Machine-learning estimates, not calculations

wurtzite aluminium nitride (P63mc, No. 186), S substituting for N neighboring Nb substituting for Al (SN–NbAl) by surrogate HSE06 -> complex binding energy (positive means attraction) for (Nb_Al–S_N)^{1+} from Nb_Al^{0} + S_N^{1+} 0.58 eV
zinc-blende GaAs (F-43m), B on Ga's site next to interstitial Cl by ML-HSE06 -> complex binding energy (positive means attraction) for neutral defects 0.43 eV
low quartz (silicon(IV) oxide), interstitial Cu atom neighboring Li substituting for Si (Cu_i–Li_Si) by ML-predicted HSE06 -> complex binding energy (positive means attraction) for (Li_Si–Cu_i)^{1+} from Li_Si^{0} + Cu_i^{1+} 3.36 eV
θ-aluminum(III) oxide (C2/m, No. 12), interstitial Co atom neighboring Mg substituting for Al (Co_i–Mg_Al) by ML-HSE06 -> complex binding energy (positive means attraction) for (Mg_Al–Co_i)^{1+} from Mg_Al^{1-} + Co_i^{2+} 1.41 eV
ferroelectric orthorhombic hafnium(IV) oxide, W substituting for Hf neighboring Ta substituting for Hf (WHf–TaHf) by ML-estimated HSE06 -> complex binding energy (positive means attraction) for (Ta_Hf–W_Hf)^{1+} from Ta_Hf^{1+} + W_Hf^{0} 0.16 eV
wurtzite gallium mononitride (P63mc, No. 186), Zn substituting for Ga neighboring Hf substituting for Ga (ZnGa–HfGa) by ML-predicted HSE06 -> complex binding energy (positive means attraction) for neutral defects 3.43 eV
beta-Ga2O3 (C2/m), Mg on Ga's site next to interstitial Ga by ML-estimated HSE06 -> complex binding energy (positive means attraction) for neutral defects 4.17 eV
diamond cubic Si (Fd-3m), Co on Si's site next to Te on Si's site by ML-estimated HSE06 -> complex binding energy (positive means attraction) for (Co_Si–Te_Si)^{0} from Co_Si^{1-} + Te_Si^{1+} 1.34 eV
alpha-germanium, substitutional Lu neighboring substitutional La (LuGe–LaGe) by ML-HSE06 -> complex binding energy (positive means attraction) for neutral defects 1.12 eV
β-trisilicon tetranitride, Be substituting for Si neighboring Ag substituting for Si (BeSi–AgSi) by estimated HSE06 -> complex binding energy (positive means attraction) for (Ag_Si–Be_Si)^{3-} from Ag_Si^{1-} + Be_Si^{2-} -0.4 eV
monoclinic ZrO2 (P21/c), Be on Zr's site next to Si on Zr's site by estimated HSE06 -> complex binding energy (positive means attraction) for E_F = E_v + E_g/2 0.74 eV
carbon (Fd-3m, No. 227), substitutional F neighboring substitutional Al (FC–AlC) by ML-predicted HSE06 -> complex binding energy (positive means attraction) for neutral defects 6.47 eV
rhombohedral lanthanum aluminium oxide (R-3c, No. 167), missing O atom neighboring Zn substituting for La (VO–ZnLa) by ML-HSE06 -> complex binding energy (positive means attraction) for (Zn_La–v_O)^{2-} from Zn_La^{2-} + v_O^{0} 0.64 eV
beta-carborundum, missing C atom neighboring Sb substituting for Si (VC–SbSi) by ML-HSE06 -> complex binding energy (positive means attraction) for (Sb_Si–v_C)^{2+} from Sb_Si^{1+} + v_C^{1+} 0.91 eV